Properties predicted by machine learning for known or invented materials (not simulated directly):

Calculations on MgSrO<sub>2</sub> (Pnma) with ML-r²SCAN+U+rVV10 yield an incompressibility of 103 GPa. Calculations on HfInO<sub>4</sub> (Cmcm) with ML-r²SCAN+U and HSE06 yield an ε<sub>inf</sub> of 4.01. Calculations on SrMgSn (P4/nmm) with ML-DFT (PBEsol) yield a shear modulus G of 27.3 GPa. Calculations on the (110) surface of PtReO4 (P-421m) with ML-BEEF-vdW, on RPBE's structures yield a Cl adsorption energy (BEEF-vdW) of -0.86 eV. Calculations on the Al<sub>0.75</sub>In<sub>0.25</sub>N–Ga<sub>0.9375</sub>In<sub>0.0625</sub>N heterointerface on a (0001) AlN substrate with ML-HSE06 + spin-orbit coupling (remark: this method failed a lab check) yield a conduction band step from In<sub>0.25</sub>Al<sub>0.75</sub>N to In<sub>0.0625</sub>Ga<sub>0.9375</sub>N of -0.16 eV. Calculations on Rh(111) on B-ended Mo2B(001) (CuAl2 structure) with ML-r²SCAN+rVV10 (remark: this method failed a lab check) yield a work of separation of 5.03 J/m². Calculations on Zn<sub>5</sub>IrTi<sub>6</sub> (Cmmm) with ML-r2SCAN meta-GGA yield a formation enthalpy of -0.36 eV atom⁻¹. With ML-r²SCAN+rVV10, we obtain for amorphous Zn77Al15Mg8 oxide (remark: a learned potential made the glass) a Young's modulus of elasticity of 95 GPa. Calculations on amorphous Si<sub>0.72</sub>Zr<sub>0.28</sub>O<sub>2</sub> with ML-r2SCAN meta-GGA (remark: a learned potential made the glass) yield a zero-frequency dielectric constant of 6.49. With ML-HSE06 hybrid DFT, we obtain for Al<sub>4</sub>CaPt<sub>2</sub> (Pmmn) an estimated band gap of 0.00 eV. Calculations on monolayer α-In2Se3 (octahedral In down) on Pb(100) with ML-r²SCAN+rVV10 yield a work of adhesion W<sub>adh</sub> for rigid separation of 0.48 J/m². Calculations on the cubic ZrOS(110)/monoclinic MgWO<sub>4</sub>(110) heterojunction with ML-r²SCAN+rVV10 with HSE06 band edges yield a valence band step from MgWO<sub>4</sub> to ZrOS of 2.17 eV. Calculations on amorphous Zn<sub>0.3</sub>Sn<sub>0.29</sub>Zr<sub>0.22</sub>Al<sub>0.19</sub>O<sub>1.605</sub> with ML-r²SCAN+rVV10 (remark: a learned potential made the glass) yield an energy of formation of -2.45 eV atom⁻¹. With ML-r2SCAN meta-GGA, we obtain for an Yb<sub>3</sub>Si<sub>5</sub> contact on CdSe(000-1) an interfacial energy of -0.62 J/m². With ML-r2SCAN meta-GGA, we obtain for Re<sub>2</sub>SnO<sub>8</sub> (P-3m1) a formation enthalpy of -1.71 eV atom⁻¹. Calculations on V<sub>Ir</sub> in IrNbCaSrO<sub>6</sub> (P2<sub>1</sub>) (in the growth that favours it most) with ML-r²SCAN with HSE06 band edges (remark: further charges may be stable) yield a formation energy ΔE<sub>f</sub> with the Fermi level at the center of the bandgap of -0.36 eV. Calculations on Rb<sub>3</sub>SnTe<sub>4</sub>AtPt (P2<sub>1</sub>/c) (temperature: 300) with ML-r²SCAN+rVV10 yield an average LTC at room temperature excluding isotope scattering, from r2SCAN Boltzmann transport calculations of 0.282 W/m-K. With ML-r2SCAN meta-GGA, we obtain for amorphous Fe<sub>0.51</sub>Zr<sub>0.4</sub>Ni<sub>0.09</sub> (remark: a learned potential made the glass) an energy of formation of -0.02 eV atom⁻¹. With ML-r²SCAN+rVV10, we obtain for the (001) surface plane of Sn<sub>3</sub>Ce<sub>5</sub>O<sub>16</sub> (C222) a surface formation energy of 1.39 J/m². With ML-r2SCAN meta-GGA, we obtain for the (110) surface of Mo3Fe2N (P4132) a WF of 4.11 eV. With ML-r²SCAN+rVV10, we obtain for Cd<sub>7</sub>PrK<sub>3</sub>Te<sub>10</sub> (Immm) an electron effective mass of 0.30 mₑ. Calculations on Fm-3m Rb2Se(110) on P63/mmc MoTe2(0001) with ML-r²SCAN+rVV10 with HSE06 band edges yield a valence band step from MoTe<sub>2</sub> to Rb<sub>2</sub>Se of 0.18 eV. Calculations on amorphous SiLaO<sub>x</sub>N<sub>y</sub> (Si:La = 78:22, O:N = 27:73) with ML-r²SCAN+rVV10 (remark: a learned potential made the glass) yield an energy of formation of -1.75 eV atom⁻¹. With ML-HSE06 hybrid DFT, we obtain for cadmium orthoborate (Cd<sub>3</sub>(BO<sub>3</sub>)<sub>2</sub>) (Pmn2<sub>1</sub>) an estimated band gap of 3.12 eV.